| Crystal | Symmetry | Case | Theory | Remark | Result |
|---|---|---|---|---|---|
| C17H13ClFNO3 | P-1 | - | ML-r²SCAN and r²SCAN+rVV10 | - | ion-clamped dielectric constant 3.00 |
| trigonal BaMn2F6 | P-31m, trigonal | - | ML-r²SCAN+U | without LO-TO splitting | top zone-centre optical mode 412 cm^-1 |
| monoclinic KCe(CO3)2 | C2/c, monoclinic | - | ML-r²SCAN+U | - | G 24.5 GPa |
| amorphous Al13.7Ti10.9Si7.7P2.8O64.9 | - | - | ML-r²SCAN | a learned potential made the glass | total dielectric constant (electronic + ionic) 9.4 |
| tetragonal Ca3ErPd4 | P4/mmm, tetragonal | - | ML-r²SCAN | 4f levels left out | predicted band gap Eg 0.00 eV |
| (100) monoclinic PrZrPd surface | C2/m, monoclinic | - | ML-RPBE | - | ΔE_O (RPBE) -2.75 eV |
| orthorhombic Y3TaO7 (110) on orthorhombic Bi2TeO6 (010) | - | - | ML-r²SCAN+rVV10 with HSE06 band edges | - | valence band offset (Y3TaO7 relative to Bi2TeO6) -0.03 eV |
| gallium nitride (000-1) covered by RuGa | - | - | ML-r²SCAN with HSE06 band edges | this method failed a lab check | Schottky barrier height for electrons 1.58 eV |
| melt-quenched amorphous 50.3MgO–14.8Al2O3–14.2La2O3–20.6SiO2 (mol%) | - | - | ML-HSE | a learned potential made the glass | predicted band gap including tail states 5.19 eV |
| lanthanum oxychloride (001) with a CuZn (110) overlayer | - | - | ML-r²SCAN+rVV10 with HSE06 band edges | - | Schottky barrier height for electrons 2.13 eV |
| HfZrAu6 | C2/m | - | ML-r²SCAN | - | G 43.7 GPa |
| orthorhombic LiYMgMoN4 | Pna2_1, orthorhombic | - | ML-r²SCAN | - | G 42.9 GPa |
| trigonal NaTlWF6 | P-31c, trigonal | - | ML-HSE | - | predicted band gap Eg 2.13 eV |
| amorphous W22.9Si2.8O74.3 | - | - | ML-r²SCAN | a learned potential made the glass | total dielectric constant (electronic + ionic) 10.6 |
| (201) orthorhombic La2B2In surface | Cmmm, orthorhombic | - | ML-r²SCAN | - | workfunction 2.75 eV |
| orthorhombic SrLaInS4 | Pnma, orthorhombic | Zr_La, in the growth limit that most favours this defect | ML-r²SCAN+rVV10 with HSE06 band edges | further charges may be stable | defect formation enthalpy with the Fermi energy at midgap 0.62 eV |